Estimates from a network trained on simulations

formula; symmetry; case; method; remark; result
V2WO8; Cm; Nb-on-W substitution, defect formation energy minimized over growth conditions; ML-r2SCAN with HSE06 band edges; further charges may be stable; defect formation energy E^f for a mid-gap Fermi level 1.55 eV
Mg2SeS; P-4m2; -; ML-r2SCAN meta-GGA; -; r2SCAN high-frequency relative permittivity 4.02
GeTeSe glass (atomic ratio Ge:Te:Se = 24:51:25); -; -; ML-r2SCAN meta-GGA; a learned potential made the glass; static relative permittivity ε_r 18.1
amorphous SiO2/HfO2 with an oxide layer of 75% Nb and 25% V; -; -; ML-r2SCAN meta-GGA; "a learned potential made the glass; this method failed a lab check; the HfO2 is largely crystalline"; V_th shift -0.276 V
Pt5Ga3 on CdZnTe2(001); -; -; ML-r2SCAN meta-GGA; -; interface energy E_int 0.73 J m⁻²
AlGa3FePt3; Pmmn; neutral Pt vacancy, at the Pt-rich extreme; ML-r2SCAN meta-GGA; -; energy of formation 1.30 eV
Al (001)/Zr-terminated CaZrO3 (010) interface; -; -; ML-r2SCAN+rVV10 with HSE06 band edges; -; n-type Schottky barrier height 1.51 eV
trinickel nitride; I-4; -; ML-r2SCAN meta-GGA; -; orientation-averaged linear expansion coefficient α(300 K) 9.9 ppm/K
amorphous Hf51B37Co12 oxide; -; -; ML-r2SCAN meta-GGA; a learned potential made the glass; static relative permittivity ε_r 12.6
Cmc21 Bi2GeO5(100) on Fm-3m SnTe(111), fit 2; -; -; ML-r2SCAN+rVV10 with HSE06 band edges; -; valence band step from the substrate to the film -3.60 eV
Sr (111)/MgF2 (110) interface; -; -; ML-r2SCAN+rVV10; this method failed a lab check; W_sep 0.73 J m⁻²
MgBi2O4; Pnnm; -; ML-r2SCAN+rVV10; -; modulus of rigidity (G) 31.0 GPa
Sr–La–O glass (27.3 at.% Sr, 18.2 at.% La and 54.5 at.% O); -; -; ML-r2SCAN+rVV10; a learned potential made the glass; elastic modulus 57 GPa
monolayer Bi2Se3 on Ru(11-20); -; -; ML-r2SCAN+rVV10; -; W_ad (unrelaxed) 5.01 J m⁻²
amorphous Si61Y25Al14 oxynitride with 37% N; -; -; ML-r2SCAN meta-GGA; a learned potential made the glass; formation energy -2.42 eV atom⁻¹
Sr3Lu2TeO9; P-3m1; -; ML-HSE06 hybrid DFT; -; ion-clamped dielectric constant 3.57